These calculated values have been blurred a little, so none is exact

crystalline InGaZnO4, with Ga and Zn ordered in rows, vacant In site in the first coordination shell of the Zn_Ga substitutional defect
functional: approximate HSE06
remark: the host may rearrange around Zn_Ga–v_In(-1); Zn_Ga–v_In can rearrange into a lower defect
-1/-3 charge-state transition energy above the VBM: 1.94 eV